Machine-learning estimates for materials that may not exist.

* Rb2ThTeO6 [Fm-3m, no. 225]: ML-r2SCAN electronic permittivity by r2SCAN 3.78
* Sr2Gd3AsO5 [P-1, no. 2]: ML-HSE06 electronic permittivity 5.17
* BaBPO5 [P3121, no. 152]: ML-HSE06 electronic permittivity 2.68
* CaAg2GeSe2S2 [C2, no. 5]: ML-r2SCAN and r2SCAN+rVV10 electronic permittivity 6.65
* Sr2GaTaO6 [P21/c]: ML-HSE06 electronic permittivity 3.98
* Cs6Na2MnW6O24·12H2O [R-3m, no. 166]: ML-r2SCAN+U+rVV10 and HSE06 electronic permittivity 2.68
* KSrIrWO6 [F-43m, no. 216]: ML-r2SCAN+U electronic permittivity 7.01
* SrPd2S4 [P21/m, no. 11]: ML-HSE06, on the structure from r2SCAN+rVV10 electronic permittivity in HSE06 8.1
* La3GdV4O16 [I41/amd, no. 141]: ML-HSE06 electronic permittivity 3.76
* Rb2SrZrO4 [P2/c, no. 13]: ML-r2SCAN electronic permittivity by r2SCAN 3.47
* Na2PbO3 [P63/mcm, no. 193]: ML-HSE06 electronic permittivity 3.74
* Sr5La19Bi3S29 [P1, no. 1]: ML-HSE06, on the structure from r2SCAN electronic permittivity 6.44
* As2TeO8 [P21, no. 4]: ML-r2SCAN and HSE06 electronic permittivity 3.43
* Zn2CoTeO6 [C2/c, no. 15]: ML-r2SCAN+U and PBEsol+U electronic permittivity 4.54
* Tl3MoO3F3 [R3, no. 146]: ML-r2SCANh electronic permittivity 3.84
* AgZnGaS3 [Cm]: ML-r2SCAN and HSE06 electronic permittivity 5.57